Approximate values: calculated results with some random noise added.

The approximate r2SCAN data give the (0/+) defect level above the top of the valence band for boron at the silicon position (BSi) in sinoite (N2OSi2) as about 0.23 eV.
The (-/+) defect level above the top of the valence band that approximate r2SCAN assigns to germanium at the lanthanum position (GeLa) in A-La2O3 is 2.81 eV.
Approximate r2SCAN predicts the (0/+) defect level above the top of the valence band for the complex formed by magnesium at the silicon position and carbon at the nitrogen position (MgSi–CN) in β-N4Si3 (P63/m) (remark: C_N–Mg_Si can rearrange into a lower defect) to be 0.00 eV.
For the complex formed by sulfur at the oxygen position and calcium at the hafnium position (SO–CaHf) in monoclinic HfO2 (remark: the host may rearrange around Ca_Hf–S_O(+6); Ca_Hf–S_O(+6) may not be converged; Ca_Hf–S_O(+4) may not be converged), approximate HSE06 gives the (4+/6+) defect level above the top of the valence band as about 0.0 eV.
The approximate r2SCAN value of the (3+/6+) defect level above the top of the valence band for the complex formed by interstitial gallium and carbon at the oxygen position (Ga_i–C_O) in beta-Ga2O3 (C2/m) (remark: C_O–Ga_i(+6) may not be converged) is about 0.93 eV.
[approximate PBE0] The (0/2+) defect level above the top of the valence band for the complex formed by an interstitial hydrogen atom and an interstitial hydrogen atom (H_i–H_i) in alpha-CaF2 is about 4.78 eV.
